Formula	Space group	Case	Method	Remark	Result
ThZrSr2O6	Fm-3m	O vacancy diffusion, ion charge: -2, path: the easiest	ML-HSE06 on a learned potential's paths	-	barrier height for migration 0.49 eV
glassy P0.31Te0.29Ge0.28Se0.12	-	-	ML-r²SCAN with HSE06's shift	a learned potential made the glass; this method failed a lab check	estimated band gap energy by the Tauc method 0.55 eV
germanium carbide (GeC)	R3m	point defect P_{Ge}	ML-HSE06 hybrid DFT	further charges may be stable	charge-state transition level (+/0) referenced to the VBM 2.52 eV
β-Ga2O3 (001) with a NbRh3 overlayer	-	-	ML-r2SCAN meta-GGA	-	interfacial energy 1.76 J m⁻²
KLiO2H2	I4/mcm	-	ML-r2SCAN meta-GGA	-	electron band mass 0.51 m_e
glassy Ta0.44Hf0.42Ti0.14O2.22	-	-	ML-r²SCAN with HSE06's shift	a learned potential made the glass; this method failed a lab check	estimated band gap energy by the Tauc method 4.47 eV
SiO5S(100)	C2/c	-	ML-r2SCAN meta-GGA	-	specific surface energy 0.50 J m⁻²
V (110)/antifluorite-structured Na2O (110)	-	-	ML-r²SCAN+rVV10 with HSE06 band edges	-	Ec − EF at the interface -0.08 eV
strontium nitride chloride (Sr2NCl)	R-3m	-	ML-r²SCAN+rVV10	-	B0 54 GPa
Zn7RhP8C16	P42	-	ML-DFT (PBEsol)	-	formation enthalpy 0.12 eV atom⁻¹
AlGaYNdO6	P-1	-	ML-r2SCAN meta-GGA	-	electron band mass 0.69 m_e
SnCdK2S4	Pna21	-	ML-r²SCAN+rVV10	-	B0 24.9 GPa
K3AuSe2	R-3c	-	ML-r²SCAN+rVV10	-	formation enthalpy -1.10 eV atom⁻¹
Pt7Pd2	P-31m	-	ML-r2SCAN meta-GGA	-	formation enthalpy -0.01 eV atom⁻¹
P63/mmc C(0001) on F-43m ZnSe(100), fit 2	-	-	ML-r²SCAN+rVV10 with HSE06 band edges	this method failed a lab check	Ec − EF at the interface 1.46 eV
YIn3(NO2)4(NO3)16	P-1	-	ML-HSE06+D3	-	formation enthalpy -0.47 eV atom⁻¹